Estimates from a network trained on simulations for known or invented materials (not simulated directly):

With ML-r²SCAN+rVV10, we obtain for GeSb2P4 (C2) an elastic constant C12 of 16 GPa.
Calculations on AgRbS (Cmcm, orthorhombic) with ML-r²SCAN+rVV10 yield an elastic constant C12 of 13 GPa.